# Neural-network predictions for known or invented materials (not first-principles results)

| formula | symmetry | method | predicted electronic band gap of the surface [eV] |
|---|---|---|---|
| Sr3PtS2(001) slab | Immm | ML-r2SCAN+rVV10 | 2.18 |
| K2VSbSe2S3(001) slab | Pnma | ML-r2SCAN meta-GGA | 1.51 |
| CdSiAsP(011) slab | I2_12_12_1 | ML-r2SCAN meta-GGA | 1.03 |
| RuVO4(101) slab | I4_1/a | ML-r2SCAN meta-GGA | 0.16 |